Estimates for ideal, clean interfaces

- Ce(001) deposited on ReB2(10−10): estimated r2SCAN+rVV10 (remark: this method has passed no lab check, and failed one on pairs that react) work of separation W_sep 4.09 J m-2
- TiSi2(001) [Fddd] on top of orthorhombic LaRh(010): estimated r2SCAN+rVV10 work of separation W_sep 2.29 J m-2
- cubic VN(100) on top of hexagonal Na3P(0001): estimated r2SCAN+rVV10 (remark: this method failed a lab check: work of separation) work of separation W_sep 0.58 J m-2
- Pm-3m LaMg(100) on I4/mmm MoSi2(110): estimated r2SCAN+rVV10 work of separation W_sep 2.67 J m-2
- Cmcm TiSi2(021) on F-43m SiGe(110): estimated r2SCAN+rVV10 (remark: this method failed a lab check: work of separation) work of separation W_sep 2.02 J m-2
- tetragonal BaS3(101) on top of orthorhombic InPO4(010): estimated r2SCAN+rVV10 work of separation W_sep 0.88 J m-2
- C2/m Pt3Si(10-1) on P42/mnm SnO2(100): estimated r2SCAN+rVV10 (remark: this method failed a lab check: work of separation) work of separation W_sep 1.39 J m-2
- tetragonal InPS4(100) on top of orthorhombic LaCrO3(110): estimated r2SCAN+rVV10 work of separation W_sep 1.24 J m-2
- tetragonal ZrO2(100) on top of cubic ZnS(110): estimated r2SCAN+rVV10 work of separation W_sep 0.66 J m-2
- monoclinic TaS3(10-2) on top of orthorhombic Li2PdO2(011): estimated r2SCAN+rVV10 (remark: this method failed a lab check: work of separation) work of separation W_sep 0.29 J m-2
- cubic ScPt3(110) on top of fcc Pd(111): estimated r2SCAN+rVV10 work of separation W_sep 3.67 J m-2
- CuZn(110) deposited on HfC(110): estimated r2SCAN+rVV10 (remark: this method has passed no lab check, and failed one on pairs that react) work of separation W_sep 3.47 J m-2
- hexagonal Tm(0001) on top of α-Ti3AlC2(0001): estimated r2SCAN+rVV10 work of separation W_sep 3.26 J m-2
- cubic MgAu(111) on top of hexagonal PtSn(10-11): estimated r2SCAN+rVV10 work of separation W_sep 2.42 J m-2
- Cu(111) on ZnF2(100) (rutile structure): estimated r2SCAN+rVV10 (remark: this method has passed no lab check, and failed one on pairs that react) work of separation W_sep 0.47 J m-2
- tetragonal Zr5Te4(100) on top of cubic AlAs(100): estimated r2SCAN+rVV10 (remark: this method failed a lab check: work of separation) work of separation W_sep 1.2 J m-2
- hexagonal ZrNi3(10-10) on top of orthorhombic InGaN2(110) [wurtzite (10-10)]: estimated r2SCAN+rVV10 (remark: this method failed a lab check: work of separation) work of separation W_sep 2.62 J m-2
- cubic YMg(100) on top of B2 ErMg(110): estimated r2SCAN+rVV10 work of separation W_sep 1.99 J m-2
- orthorhombic PtSi(011) on top of rhombohedral RbDyS2(11-20): estimated r2SCAN+rVV10 (remark: this method failed a lab check: work of separation) work of separation W_sep 1.18 J m-2
- tetragonal HgCdTe2(112) [zincblende (110)] on top of orthorhombic YFeO3(100): estimated r2SCAN+rVV10 work of separation W_sep 0.65 J m-2
- P63/mmc Ti3Al(10-10) on P4/mmm FePt(001): estimated r2SCAN+rVV10 work of separation W_sep 5.24 J m-2
- Ce(111) deposited on CaF2(110): estimated r2SCAN+rVV10 (remark: this method failed a lab check: a work of adhesion's change between two substrates) work of separation W_sep 0.95 J m-2
- hexagonal LaZn5(0001) on top of bcc Na(110): estimated r2SCAN+rVV10 work of separation W_sep 1.24 J m-2
- tetragonal Ba2Nb5O9(001) on top of cubic CdSe(110): estimated r2SCAN+rVV10 (remark: this method failed a lab check: work of separation) work of separation W_sep 0.78 J m-2
- AuCu3-type TmIn3(111) on top of trirutile MgSb2O6(001): estimated r2SCAN+rVV10 (remark: this method failed a lab check: work of separation) work of separation W_sep 3 J m-2
- hexagonal LaGa2(0001) on top of orthorhombic CuTe(001): estimated r2SCAN+rVV10 work of separation W_sep 1.79 J m-2
- P63/mmc AuSn(10-11) on I4/m Nb4N5(001): estimated r2SCAN+rVV10 work of separation W_sep 1.26 J m-2
- P-3m1 Mg3Sb2(0001) on P4/nmm BiOCl(001): estimated r2SCAN+rVV10 work of separation W_sep 0.47 J m-2
- tetragonal ZrO2(001) on top of cubic Sc4C3(100): estimated r2SCAN+rVV10 work of separation W_sep 1.97 J m-2
- Fm-3m Ir(110) on P3121 GeO2(10-10): estimated r2SCAN+rVV10 (remark: this method failed a lab check: work of separation) work of separation W_sep 3.06 J m-2
- Cu(001) deposited on TiAl-terminated Ti3AlC(111): estimated r2SCAN+rVV10 (remark: this method has passed no lab check, and failed one on pairs that react) work of separation W_sep 3.79 J m-2
- cubic CoSi2(111) on top of cubic Rb2Se(111): estimated r2SCAN+rVV10 (remark: this method failed a lab check: work of separation) work of separation W_sep 0.51 J m-2